Surrogate-model predictions

{"compound": "cubic Ni3Ge(110) on top of orthorhombic Ca2SiO4(100)", "method": "ML-r²SCAN+rVV10", "remark": "this method failed a lab check: work of separation", "work of separation [J m-2]": 1.58}
{"compound": "Re(0001) coating on sinoite-structured Si2N2O(010)", "method": "ML-r²SCAN+rVV10", "remark": "this method failed its lab check", "work of separation [J m-2]": 2.57}
{"compound": "hexagonal Mg(10-10) on top of orthorhombic Ag3Sn(100)", "method": "ML-r²SCAN+rVV10", "work of separation [J m-2]": 1.67}
{"compound": "Tl(0001) coating on caesium chloride-structured RuSi(110)", "method": "ML-r²SCAN+rVV10", "remark": "this method has passed no lab check, and failed one on pairs that react", "work of separation [J m-2]": 1.44}
{"compound": "orthorhombic TiGe2(010) on top of tetragonal FeGa3(001)", "method": "ML-r²SCAN+rVV10", "remark": "this method failed a lab check: work of separation", "work of separation [J m-2]": 2.29}
{"compound": "bcc Cr(100) on top of hexagonal Pt2B(0001)", "method": "ML-r²SCAN+rVV10", "work of separation [J m-2]": 3.82}
{"compound": "hcp Lu(0001) on top of cubic AuZn(100)", "method": "ML-r²SCAN+rVV10", "work of separation [J m-2]": 3.67}
{"compound": "Cmcm CaTi2O4(010) on I4/mcm Zr2Ni(110)", "method": "ML-r²SCAN+rVV10", "work of separation [J m-2]": 3.18}